Properties predicted by machine learning for real and hypothetical materials (not calculations).

ML-DFT-r2SCAN run on Co₃RhMg (P2₁/c) finished: Drude plasma frequency = 4.30 eV
ML-DFT-r2SCAN run on Co₂Re₃Ge₃Os₂ (P-3) finished: Drude plasma frequency = 2.36 eV
ML-DFT-r2SCAN run on PdAu₂Al₂ (Cmc2₁) finished: Drude plasma frequency = 5.38 eV
ML-DFT-r2SCAN run on ScAlSn₂ (P3) finished: Drude plasma frequency = 3.41 eV
ML-DFT-r2SCAN run on MnPt₄Zn₃ (P4/mmm) finished: Drude plasma frequency = 5.05 eV
an ML model of the bands' velocities (r2SCAN, with PBEsol's spin-orbit correction) run on VNiPt₆ (P4/mmm) finished: r2SCAN plasma frequency = 4.07 eV
ML-DFT-r2SCAN run on Y₈MgPd₃₆Ru₃ (P4/mmm) finished: Drude plasma frequency = 2.92 eV
ML-DFT-r2SCAN run on ScNi₃Sn₂ (P6/mmm) finished: Drude plasma frequency = 4.09 eV